# Values estimated by a neural network for real and hypothetical materials (not calculations)

Calculations on monoclinic NiMo(PO4)2 (space group P21/m) with ML-r²SCAN+U yield a valence-band separation E_v1 − E_v2 within the VBM spin channel of 0.018 eV.
Calculations on tetragonal Ce4MoO10 (space group I4/m) with ML-r²SCAN+U yield a valence-band separation E_v1 − E_v2 within the VBM spin channel of 0.029 eV.
With ML-r²SCAN+U, we obtain for triclinic Zn4Ni5Te3O18 (space group P1) a valence-band separation E_v1 − E_v2 within the VBM spin channel of 0.030 eV.
With ML-r²SCAN+U, we obtain for rhombohedral Co4TePO10 (space group R3) a valence-band separation E_v1 − E_v2 within the VBM spin channel of 0.028 eV.
With ML-r²SCAN+rVV10, we obtain for rhombohedral RbOsBr6 (space group R-3m) a valence-band separation E_v1 − E_v2 within the VBM spin channel of 0.015 eV.
Calculations on monoclinic Ca4PtFe3O10 (space group P21/c) with ML-r²SCAN+U yield a valence-band separation E_v1 − E_v2 within the VBM spin channel of 0.016 eV.
With ML-r²SCAN+rVV10, we obtain for monoclinic Rb2TlVAg2I9 (space group C2/c) a valence-band separation E_v1 − E_v2 within the VBM spin channel of 0.021 eV.
With ML-r²SCAN+U, we obtain for monoclinic CuFe(CO3)2 (space group C2/m) a valence-band separation E_v1 − E_v2 within the VBM spin channel of 0.404 eV.
Calculations on RbHgVCl6 (space group C2) with ML-r²SCAN+U+rVV10 yield a valence-band separation E_v1 − E_v2 within the VBM spin channel of 0.038 eV.
Calculations on MnZn8PbS10 (space group R-3m) with ML-r²SCAN+rVV10 yield a valence-band separation E_v1 − E_v2 within the VBM spin channel of 0.172 eV.
Calculations on MnCrF5 (space group C2/c) with ML-r²SCAN+U yield a valence-band separation E_v1 − E_v2 within the VBM spin channel of 0.302 eV.
With ML-r2SCAN meta-GGA, we obtain for rhombohedral Bi3NpO8 (space group R-3m) a valence-band separation E_v1 − E_v2 within the VBM spin channel of 0.132 eV.
Calculations on monoclinic SrV3O8 (space group C2/m) with ML-r²SCAN+U yield a valence-band separation E_v1 − E_v2 within the VBM spin channel of 0.968 eV.
With ML-r²SCAN+U, we obtain for monoclinic Rb6Ta3Nb3Ga2Fe2O24 (space group C2) a valence-band separation E_v1 − E_v2 within the VBM spin channel of 0.017 eV.
With ML-r²SCAN+U, we obtain for Fe2NbVS6 (space group P21/c) a valence-band separation E_v1 − E_v2 within the VBM spin channel of 0.015 eV.
With ML-r²SCAN+U, we obtain for rhombohedral CoMnCr2O6 (space group R3) a valence-band separation E_v1 − E_v2 within the VBM spin channel of 0.001 eV.
Calculations on Rb3Mn3Rh2I15F10 (space group P-1) with ML-r²SCAN+U yield a valence-band separation E_v1 − E_v2 within the VBM spin channel of 0.071 eV.
Calculations on triclinic Ni2Ti3V(AsO4)6 (space group P1) with ML-r²SCAN+U yield a valence-band separation E_v1 − E_v2 within the VBM spin channel of 0.397 eV.
Calculations on tetragonal Mn4AlB5O12Te (space group I-4) with ML-r²SCAN+U yield a valence-band separation E_v1 − E_v2 within the VBM spin channel of 0.007 eV.
With ML-r2SCAN meta-GGA, we obtain for orthorhombic BaCuZn2F8 (space group Cmmm) a valence-band separation E_v1 − E_v2 within the VBM spin channel of 0.600 eV.
Calculations on C14H6Cl2CuN2O8 (space group P-1) with ML-r²SCAN+rVV10 yield a valence-band separation E_v1 − E_v2 within the VBM spin channel of 0.212 eV.
Calculations on monoclinic Sr2V3F10 (space group C2/m) with ML-r²SCAN+U yield a valence-band separation E_v1 − E_v2 within the VBM spin channel of 0.012 eV.
Calculations on rhombohedral Ti3PuO8 (space group R-3m) with ML-r2SCAN meta-GGA yield a valence-band separation E_v1 − E_v2 within the VBM spin channel of 0.121 eV.
Calculations on trigonal SrGa2AgTe4MoS4 (space group P3) with ML-r²SCAN+rVV10 yield a valence-band separation E_v1 − E_v2 within the VBM spin channel of 0.065 eV.